A fitted model's guesses for known or invented materials.

The In$_\text{i}$ defect in tetragonal In$_2$S$_3$ was studied in ML-DFT-HSE06 (remark: further charges may be stable), where its E(+/0) - E$_{VBM}$ equals 1.89 eV.

Within ML-DFT-HSE06, the Ba$_\text{Rb}$ defect in Rb$_2$SnTe$_2$Se (I422) (remark: further charges may be stable) is found to have an E(+/0) - E$_{VBM}$ of 1.74 eV.

The Vac$_\text{O}$ defect in Pb$_2$PoSO$_6$ (P4mm) was studied in ML-DD-RSH-CAM (remark: further charges may be stable), where its E(+/0) - E$_{VBM}$ equals 2.36 eV.

Within ML-r2SCAN with HSE06 band edges, the W$_\text{Ta}$ defect in Sr$_4$RhTaO$_8$ (Cmmm) (remark: further charges may be stable) is found to have an E(+/0) - E$_{VBM}$ of 2.41 eV.

P on Si's site in Mg2SnSiSe4 (I-42m) was studied in ML-r2SCAN+rVV10 with HSE06 band edges (remark: further charges may be stable), where its E(+/0) - E$_{VBM}$ equals 0.87 eV.

The O$_\text{i}$ defect in Sr$_3$MgGeO$_6$ (R$\bar{3}$c) was studied in ML-DFT-HSE06 (remark: further charges may be stable), where its E(+/0) - E$_{VBM}$ equals 0.75 eV.

Within ML-DFT-HSE06, the La$_\text{P}$ defect in Ba$_3$P$_{14}$ (P2$_1$/c) (remark: further charges may be stable) is found to have an E(+/0) - E$_{VBM}$ of 0.79 eV.

N on Se's site in Sc2Se3 (Ia-3) was studied in ML-r2SCAN+rVV10 with HSE06 band edges (remark: further charges may be stable), where its E(+/0) - E$_{VBM}$ equals 0.01 eV.

The Ba$_\text{i}$ defect in BaPdThSe$_3$ (C2) was studied in ML-DFT-HSE06 (remark: further charges may be stable), where its E(+/0) - E$_{VBM}$ equals 1.61 eV.

Within ML-r2SCAN with HSE06 band edges, the W$_\text{Nb}$ defect in Sr$_2$NbN$_3$ (C2/c) (remark: further charges may be stable) is found to have an E(+/0) - E$_{VBM}$ of 2.68 eV.

Within ML-r2SCAN with HSE06 band edges, the La$_\text{Cu}$ defect in LaCuTeS (P2$_1$/c) (remark: further charges may be stable) is found to have an E(+/0) - E$_{VBM}$ of 1.04 eV.

Within ML-DFT-HSE06, the Sb$_\text{O}$ defect in K$_3$NaPb$_2$O$_6$ (C2/m) (remark: further charges may be stable) is found to have an E(+/0) - E$_{VBM}$ of 2.21 eV.

Within ML-r2SCAN with HSE06 band edges, the Ge$_\text{In}$ defect in SrIn$_2$O$_4$ (Pnma) (remark: further charges may be stable) is found to have an E(+/0) - E$_{VBM}$ of 3.45 eV.

Fe on Cu's site in Cu2CdGeTe3S (Cm) was studied in ML-r2SCAN+rVV10 with HSE06 band edges (remark: further charges may be stable), where its E(+/0) - E$_{VBM}$ equals 0.58 eV.

Within ML-DFT-HSE06, the Nb$_\text{Hf}$ defect in HfO$_2$ (P2$_1$/c) (remark: further charges may be stable) is found to have an E(+/0) - E$_{VBM}$ of 3.60 eV.

Within ML-r2SCAN with HSE06 band edges, the H$_\text{i}$ defect in Si$_3$P$_4$ (P$\bar{4}$3m) (remark: further charges may be stable) is found to have an E(+/0) - E$_{VBM}$ of 0.92 eV.

The B$_\text{C}$ defect in antifluorite Mg$_2$C was studied in ML-DD-RSH-CAM (remark: further charges may be stable), where its E(+/0) - E$_{VBM}$ equals 0.38 eV.

Within ML-DD-RSH-CAM, the As$_\text{Sn}$ defect in SnS$_2$ (R$\bar{3}$m) (remark: further charges may be stable) is found to have an E(+/0) - E$_{VBM}$ of 1.54 eV.

Interstitial H in InSb (F-43m) was studied in ML-DFT-HSE06 (remark: further charges may be stable), where its E(+/0) - E$_{VBM}$ equals 0.39 eV.

Within ML-DFT-HSE06, the N$_\text{S}$ defect in GeS$_2$ (P4$_2$/nmc) (remark: further charges may be stable) is found to have an E(+/0) - E$_{VBM}$ of 0.75 eV.

Within ML-r2SCAN+rVV10 with HSE06 band edges, the Cd$_\text{i}$ defect in BaCd$_2$Sb$_2$ (P$\bar{3}$m1) (remark: further charges may be stable) is found to have an E(+/0) - E$_{VBM}$ of 0.44 eV.

Ge vacancy in Sc2Ge2O7 (C2/m) was studied in ML-r2SCAN with HSE06 band edges (remark: further charges may be stable), where its E(+/0) - E$_{VBM}$ equals 2.49 eV.

The Cl$_\text{O}$ defect in WO(P$_2$O$_7$) (C2/m) was studied in ML-DD-RSH-CAM (remark: further charges may be stable), where its E(+/0) - E$_{VBM}$ equals 3.36 eV.

The Br$_\text{Se}$ defect in SiSe$_2$ (P2$_1$/c) was studied in ML-r2SCAN+rVV10 with HSE06 band edges (remark: further charges may be stable), where its E(+/0) - E$_{VBM}$ equals 1.87 eV.